Neural-network predictions (not simulated directly)

compound & space group & system & method & remark & result \\
\hline
PdTe/4H-SiC(000$\bar{1}$) metal-semiconductor junction & - & - & ML-r²SCAN with HSE06 band edges & this method failed a lab check & n-type SBH 1.63 eV \\
Rb$_2$Ge$_2$O$_3$ & P4$_2$ & - & ML-r2SCAN & - & formation enthalpy -1.56 eV per atom \\
GaAsO$_3$ & P$\bar{3}$ & - & ML-r²SCAN+rVV10 & - & predicted VBM–CBM gap 3.81 eV \\
intermetallic CuAl$_8$ & I4/mmm & (211) face & ML-r2SCAN & - & work function 4.18 eV \\
TiS$_3$(10$\bar{1}$)/Nd$_2$O$_2$Se(01$\bar{1}$1) stack, fit 2 & - & - & ML-r²SCAN+rVV10 with HSE06 band edges & 4f levels left out & valence band lineup (film measured from the substrate) 0.22 eV \\
glassy Y–Hf–Si–Sr–O (12.5 at.% Y, 11.4 at.% Hf, 8.8 at.% Si, 4 at.% Sr and 63.2 at.% O) & - & - & ML-r2SCAN & a learned potential made the glass & ε$_s$ 14.1 \\
glassy Zn–Bi–O (35.8 at.% Zn, 11.3 at.% Bi and 52.8 at.% O) & - & - & ML-r²SCAN+rVV10 & a learned potential made the glass & volumetric mass density 6.66 g/cc \\
magnesium titanium sulfide MgTi$_3$S$_6$ & I4$_1$/amd & - & ML-r²SCAN+rVV10 & - & shear modulus G 33.1 GPa \\
thallium titanium sulfide Tl$_2$TiS$_3$ & Cc & - & ML-r2SCAN & - & average lattice thermal conductivity κ$_L$ at 300 K without isotope scattering (Boltzmann transport equation, r2SCAN) 0.41 W m-1 K-1 \\
silver gold sulfide AgAuS$_3$ & P2$_1$/c & (11$\bar{3}$) face, from the bulk band edges & ML-HSE06 & - & valence band maximum below the vacuum level 5.95 eV \\
tantalum dioxyfluoride & Cc & (010) face & ML-r²SCAN+rVV10 & - & valence band maximum below the vacuum level 8.32 eV \\
Ag(111) on top of ZnTiO$_3$(0001) & - & - & ML-r²SCAN+rVV10 & this method failed a lab check & W$_{sep}$ 0.99 J/m^2 \\
Y$_3$SbO$_7$ & R3c & - & ML-r2SCAN & - & ε$_∞$ (r2SCAN) 3.90 \\
β-Ga$_{1.75}$Al$_{0.25}$O$_3$/β-Al$_{1.25}$In$_{0.25}$Ga$_{0.5}$O$_3$ heterostructure, (010) orientation, at the in-plane lattice constant of β-Ga$_2$O$_3$ & - & - & an ML model of a dielectric-dependent hybrid with spin–orbit coupling & this method failed a lab check & conduction band lineup (second layer measured from the first layer) 0.50 eV \\
ThP(100) on top of PtCoO$_2$(0001) & - & - & ML-r²SCAN+rVV10 & this method failed a lab check & W$_{sep}$ 5.00 J/m^2 \\
HfSiSe & P4/nmm & (111) surface & ML-r²SCAN+rVV10 & - & work function 4.45 eV \\
HfTeS bilayer & - & - & ML-r²SCAN+rVV10 & this method failed a lab check & work of separation W$_{sep}$ 0.278 J/m^2 \\
A15 tungsten & - & dilute-limit Ga incorporation & ML-r2SCAN & - & enthalpy of solution from the pure element 0.50 eV \\
LiInCo$_3$Te$_2$Pd$_3$ & Fdd2 & - & ML-PBEsol & - & ρ(300 K) 53 μΩ·cm \\
C$_7$H$_6$ClFN$_2$S & P$\bar{1}$ & - & ML-r²SCAN+rVV10 and HSE06 & - & low-frequency dielectric constant 4.04 \\
Ag(001) on B-ended HfB2(0001) (aluminium diboride structure) & - & - & ML-r²SCAN+rVV10 & this method failed a lab check & W$_{sep}$ 2.86 J/m^2 \\
BaErCuS3 & Cmcm & - & ML-r2SCAN & - & ε$_∞$ (r2SCAN) 6.03 \\
YOF(0001) on top of TmOI(001) & - & - & ML-r²SCAN+rVV10 & this method failed a lab check & W$_{sep}$ 0.25 J/m^2 \\
CuSbS$_2$(001)/Ba$_2$PbO$_4$(112) stack & - & - & ML-r²SCAN+rVV10 with HSE06 band edges & - & valence band lineup (film measured from the substrate) 1.53 eV \\
intermetallic Nb$_3$Co$_8$Al & P3m1 & - & ML-r2SCAN & - & formation enthalpy -0.13 eV per atom \\
C18H12O14Yb2 & P-1 & - & ML-r²SCAN+rVV10 & - & average lattice thermal conductivity κ$_L$ at 300 K without isotope scattering (Boltzmann transport equation, r2SCAN) 1.97 W m-1 K-1 \\
Co$_3$Zr–a-HfSiO$_4$ interface & - & - & ML-r2SCAN & a learned potential made the glass & work of separation W$_{sep}$ without relaxation 1.97 J/m^2 \\
amorphous SiO2/HfO2 with an oxide layer of 75% Ca and 25% Ti & - & - & ML-r2SCAN & a learned potential made the glass; this method failed a lab check; the HfO2 is largely crystalline & shift in threshold voltage -0.660 V \\
lithium zirconium sulfide Li$_4$Zr$_2$S$_6$ & P$\bar{3}$m1 & Hg substituting for S (Hg$_{\mathrm{S}}$) & ML-HSE06 & further charges may be stable & E(0/+) - E$_{VBM}$ 2.05 eV \\
Tl3InS3 & P21/m & - & ML-r²SCAN+rVV10 & - & effective mass of electrons 0.31 mₑ \\
glassy Si–Sr–La–O–N (26.1 at.% Si, 8.2 at.% Sr, 4.7 at.% La, 48.2 at.% O and 12.8 at.% N) & - & - & an ML model of a learned potential & - & volumetric mass density 3.52 g/cc \\
strontium bismuth scandium oxide Sr$_2$BiScO$_6$ & P2$_1$/c & interstitial Se atom (Se$_{\mathrm{i}}$), in the growth environment that most promotes this defect & ML-r²SCAN with HSE06 band edges & further charges may be stable & formation energy ΔE$_f$ with the Fermi level at the center of the bandgap 4.38 eV \\